ZrNi3 (0001)/rhombohedral Ga2O3 (0001) junction / ML-r2SCAN+rVV10 / shortest interatomic distance across the interface: 2.17 angstrom
AlNiLu3S7 (space group No. 173) / ML-r2SCAN shifted to the HSE06 gap / ordinary-ray index of refraction at a wavelength of 589 nm: 2.60
La5In6Ga6BPt6Rh (space group No. 31) / ML-r2SCAN meta-GGA / ε2 at 5 eV excluding the intraband (Drude) term: 8.18
La3AuGeS7 (space group P63) / ML-r2SCAN+rVV10 / electron eff. mass (ab plane): 1.36 m0